a film of crystalline HfAlN2 on a-HfSiO4 was studied in ML-DFT-r2SCAN (remark: a learned potential made the glass; this method failed a lab check), where its effective gate work function φm,eff equals 3.83 eV. Nb3Y on amorphous Al2O3 was studied in ML-DFT-r2SCAN (remark: a learned potential made the glass; this method failed a lab check), where its effective gate work function φm,eff equals 3.47 eV. Within ML-DFT-r2SCAN, a film of Zr3Sb on a-ZrO2 (remark: a learned potential made the glass; this method failed a lab check) is found to have an effective gate work function φm,eff of 3.67 eV. CuHf on amorphous SiO2 was studied in ML-DFT-r2SCAN (remark: a learned potential made the glass; this method failed a lab check), where its effective gate work function φm,eff equals 3.87 eV. Within ML-DFT-r2SCAN, Hf3Co on amorphous HfO2 (remark: a learned potential made the glass; this method failed a lab check) is found to have an effective gate work function φm,eff of 3.48 eV. Within ML-DFT-r2SCAN, a film of Al3Nb on a-Al2O3 (remark: a learned potential made the glass; this method failed a lab check) is found to have an effective gate work function φm,eff of 3.73 eV. MnCo on amorphous HfO2 was studied in ML-DFT-r2SCAN (remark: a learned potential made the glass; this method failed a lab check), where its effective gate work function φm,eff equals 4.19 eV. Within ML-DFT-r2SCAN, a film of largely disordered RuZr on a-HfO2, with 2 interfacial O atoms per nm² (remark: a learned potential made the glass; this method failed a lab check) is found to have an effective gate work function φm,eff of 3.78 eV. Within ML-DFT-r2SCAN, a film of crystalline Si3Ni on a-ZrO2, with 2 interfacial O atoms per nm² (remark: a learned potential made the glass; this method failed a lab check) is found to have an effective gate work function φm,eff of 3.83 eV. Within ML-DFT-r2SCAN, a film of Mo3Ag on a-ZrO2 (remark: a learned potential made the glass; this method failed a lab check) is found to have an effective gate work function φm,eff of 3.98 eV. a film of BaMo on a-HfSiO4 was studied in ML-DFT-r2SCAN (remark: a learned potential made the glass; this method failed a lab check), where its effective gate work function φm,eff equals 3.63 eV. largely disordered MoTl on amorphous HfO2 was studied in ML-DFT-r2SCAN (remark: a learned potential made the glass; this method failed a lab check), where its effective gate work function φm,eff equals 3.98 eV. a film of crystalline Sr on a-HfSiO4 was studied in ML-DFT-r2SCAN (remark: a learned potential made the glass; this method failed a lab check), where its effective gate work function φm,eff equals 3.60 eV. Within ML-DFT-r2SCAN, a film of Pt3Tc on a-ZrO2 (remark: a learned potential made the glass; this method failed a lab check) is found to have an effective gate work function φm,eff of 4.83 eV. a film of Pd3Zr on a-Al2O3, with 4.5 interfacial O atoms per nm² was studied in ML-DFT-r2SCAN (remark: a learned potential made the glass; this method failed a lab check), where its effective gate work function φm,eff equals 5.02 eV. a film of Ir3Zr on a-SiO2 was studied in ML-DFT-r2SCAN (remark: a learned potential made the glass; this method failed a lab check), where its effective gate work function φm,eff equals 4.28 eV. a film of Mo3Y on a-ZrO2, with 4.5 interfacial O atoms per nm² was studied in ML-DFT-r2SCAN (remark: a learned potential made the glass; this method failed a lab check), where its effective gate work function φm,eff equals 3.60 eV. a film of largely disordered LaRh on a-HfO2, with 4.5 interfacial O atoms per nm² was studied in ML-DFT-r2SCAN (remark: a learned potential made the glass; this method failed a lab check), where its effective gate work function φm,eff equals 3.57 eV. AlOs on amorphous SiO2 was studied in ML-DFT-r2SCAN (remark: a learned potential made the glass; this method failed a lab check), where its effective gate work function φm,eff equals 4.02 eV. Within ML-DFT-r2SCAN, a film of crystalline Pt3V on a-Al2O3 (remark: a learned potential made the glass; this method failed a lab check) is found to have an effective gate work function φm,eff of 5.13 eV. Within ML-DFT-r2SCAN, a film of largely disordered Al on a-ZrO2, with 7 interfacial O atoms per nm² (remark: a learned potential made the glass; this method failed a lab check) is found to have an effective gate work function φm,eff of 3.48 eV. a film of PtLa on a-HfO2, with 7 interfacial O atoms per nm² was studied in ML-DFT-r2SCAN (remark: a learned potential made the glass; this method failed a lab check), where its effective gate work function φm,eff equals 3.82 eV. a film of Au3Zn on a-ZrO2 was studied in ML-DFT-r2SCAN (remark: a learned potential made the glass; this method failed a lab check), where its effective gate work function φm,eff equals 4.37 eV. a film of Al3Lu on a-HfSiO4 was studied in ML-DFT-r2SCAN (remark: a learned potential made the glass; this method failed a lab check), where its effective gate work function φm,eff equals 3.80 eV.